Values estimated by a neural network for real and hypothetical materials (not calculations):

We ran ML-r2SCAN meta-GGA on a LaOTi$_{3}$(1 3 2) slab (No. 63) and found that its WF is 3.2 eV.

We ran ML-r2SCAN meta-GGA on an O$_{2}$Pd$_{2}$Zn(1 0 1) slab (No. 129) and found that its WF is 5.1 eV.

When an InMoZr$_{2}$(2 1 0) slab (No. 225) is calculated with ML-r2SCAN meta-GGA, the WF is 3.8 eV.

We ran ML-r2SCAN meta-GGA on a Mo$_{4}$PdZr$_{4}$(1 1 2) slab (No. 12) and found that its WF is 4.2 eV.